Estimated by a model fitted to DFT

{"compound": "monoclinic IGZO", "space_group": "P2/m, monoclinic", "system": "P-on-In substitution paired with a native Zn interstitial, alloy in an ordered configuration", "method": "surrogate HSE06", "pairing energy for P_In⁰ + Zn_i⁰ → (P_In-Zn_i)⁰ (positive means attraction) [eV]": 1.96}
{"compound": "cubic diamond (carbon)", "system": "substitutional B impurity paired with a substitutional Zn impurity", "method": "surrogate HSE06", "pairing energy for B_C⁻ + Zn_C⁻ → (B_C-Zn_C)²⁻ (positive means attraction) [eV]": -1.1}
{"compound": "wurtzite beryllia", "system": "Nb-on-Be substitution paired with an Y-on-Be substitution", "method": "estimated HSE06", "pairing energy for Nb_Be²⁺ + Y_Be⁺ → (Nb_Be-Y_Be)³⁺ (positive means attraction) [eV]": -1.02}
{"compound": "monoclinic HZO", "space_group": "Pc, monoclinic", "system": "Li-on-Zr substitution paired with a Mg-on-Hf substitution, alloy in an ordered configuration", "method": "estimated HSE06", "remark": "shallow levels aren't counted", "(2-/3-) CTL above the VBM [eV]": 1.66}
{"compound": "α-aluminium oxide", "system": "Be-on-Al substitution paired with a F-on-O substitution", "method": "ML-predicted HSE06", "remark": "shallow levels aren't counted", "(2+/+) CTL above the VBM [eV]": 0.39}
{"compound": "silicon", "system": "substitutional Pd impurity paired with an interstitial Cl atom", "method": "estimated HSE06", "pairing energy for E_F at the CBM (positive means attraction) [eV]": 1.34}
{"compound": "3C-silicon carbide", "space_group": "F-43m, cubic", "system": "Pt-on-Si substitution paired with an interstitial K atom", "method": "ML-estimated HSE06", "pairing energy for neutral pair from neutral constituents (positive means attraction) [eV]": 1.98}
{"compound": "gallium(III) nitride", "system": "Sn-on-Ga substitution paired with a W-on-Ga substitution", "method": "ML-predicted HSE06", "remark": "shallow levels aren't counted", "(+/0) CTL above the VBM [eV]": 3.13}
{"compound": "hexagonal silicon nitride", "space_group": "P6_3/m, hexagonal", "system": "interstitial Al diffusion, β-phase, 1- charge state", "method": "surrogate r²SCAN", "migration barrier [eV]": 0.49}
{"compound": "BN", "space_group": "F-43m", "system": "Re migration by the vacancy mechanism, zinc-blende, on B's site, paired with a vacancy of B, charge -4", "method": "ML-r²SCAN", "migration barrier [eV]": 3.51}
{"compound": "cadmium telluride", "system": "interstitial Pd diffusion, 1+ charge state", "method": "ML-r²SCAN", "migration barrier [eV]": 0.34}
{"compound": "α-quartz silicon dioxide", "space_group": "P3_221, trigonal", "system": "Lu-on-Si substitution paired with an Y-on-Si substitution", "method": "ML-HSE06", "pairing energy for E_F at midgap (positive means attraction) [eV]": -0.84}
{"compound": "monoclinic zirconium oxide", "system": "Sn-on-Zr substitution paired with an interstitial Mn atom", "method": "ML-estimated HSE06", "pairing energy for Sn_Zr⁻ + Mn_i⁰ → (Sn_Zr-Mn_i)⁻ (positive means attraction) [eV]": 0.58}
{"compound": "zinc-blende AlAs", "space_group": "F-43m", "system": "Mo on Al's site next to Mo on Al's site", "method": "estimated HSE06", "pairing energy for E_F at the VBM (positive means attraction) [eV]": -0.89}
{"compound": "zincblende SiGe", "system": "Pt-on-Ge substitution paired with a Ge-site vacancy, alloy in an ordered configuration", "method": "ML-predicted HSE06", "pairing energy for neutral pair from neutral constituents (positive means attraction) [eV]": 1.06}
{"compound": "cubic indium sesquioxide", "system": "Hf-on-In substitution paired with a K-on-In substitution", "method": "surrogate HSE06", "pairing energy for Hf_In⁺ + K_In⁻ → (Hf_In-K_In)⁰ (positive means attraction) [eV]": 0.69}
{"compound": "zircon-type hafnium orthosilicate", "system": "P-on-Si substitution paired with a S-on-O substitution", "method": "surrogate HSE06", "pairing energy for P_Si⁻ + S_O⁰ → (P_Si-S_O)⁻ (positive means attraction) [eV]": 1.09}
{"compound": "wurtzite AlN", "space_group": "P63mc", "system": "C on N's site next to interstitial Cr", "method": "ML-HSE06", "remark": "shallow levels aren't counted", "(2+/+) CTL above the VBM [eV]": 1.28}
{"compound": "gallium(III) arsenide", "system": "interstitial Co atom paired with an interstitial Na atom", "method": "ML-predicted HSE06", "pairing energy for Co_i⁺ + Na_i⁺ + 2 e⁻ → (Co_i-Na_i)⁰ (positive means attraction) [eV]": -0.05}
{"compound": "zincblende zinc(II) sulfide", "space_group": "F-43m, cubic", "system": "B-on-Zn substitution paired with a F-on-S substitution", "method": "ML-predicted HSE06", "pairing energy for B_Zn⁺ + F_S⁺ → (B_Zn-F_S)²⁺ (positive means attraction) [eV]": 0.09}
{"compound": "rhombohedral yttrium oxyfluoride", "space_group": "R-3m, rhombohedral", "system": "interstitial Ru diffusion, rhombohedral, 1+ charge state", "method": "ML-estimated r²SCAN", "migration barrier [eV]": 1.98}
{"compound": "CaF2", "space_group": "Fm-3m", "system": "Al on Ca's site next to Be on Ca's site", "method": "estimated HSE06", "pairing energy for Al_Ca⁻ + Be_Ca²⁻ → (Al_Ca-Be_Ca)³⁻ (positive means attraction) [eV]": 0.41}
{"compound": "monoclinic HfO2", "space_group": "P21/c", "system": "Ag on Hf's site next to W on Hf's site", "method": "ML-HSE06", "pairing energy for Ag_Hf²⁻ + W_Hf²⁺ → (Ag_Hf-W_Hf)⁰ (positive means attraction) [eV]": 1.28}
{"compound": "indium(III) phosphide", "system": "Ni-on-In substitution paired with an In-site vacancy", "method": "ML-predicted HSE06", "pairing energy for E_F at the VBM (positive means attraction) [eV]": 0.56}